## V2WCo2As4 (C2/m), (10-1) surface
ML-RPBE results
HCOO adsorption energy using the revised PBE functional of Hammer, Hansen and Nørskov: -1.1 eV

## Sn₂Fe (I4/mcm, tetragonal), (110) surface plane
ML-RPBE results
sulfur adsorption energy calculated with the RPBE functional: -1.2 eV

## AuRh₃Y₂ (Fmmm, orthorhombic), (131) surface plane
ML-RPBE results
nitrogen adsorption energy calculated with the RPBE functional: -0.5 eV

## AgCu₇ (P4/mmm, tetragonal), (100) surface plane
an ML model of the study of adsorption in HSE06+D4 (starting from r2SCAN+rVV10's structures) results
HSE06+D4 adsorption energy of oxygen: 0.6 eV